Estimates from a network trained on simulations for materials that may not exist (not simulated directly)

At the ML-r2SCAN+rVV10 with HSE06 band edges level, P63/mmc GaS(0001) on P2/c InTaO4(010) shows a VBM of GaS relative to InTaO<sub>4</sub> of 1.61 eV. According to ML-r2SCAN+rVV10 with HSE06 band edges, the point defect C<sub>P</sub> in In<sub>2</sub>AsP in R3m (remark: further charges may be stable) has a (-1/0) acceptor level above the valence band of 0.02 eV.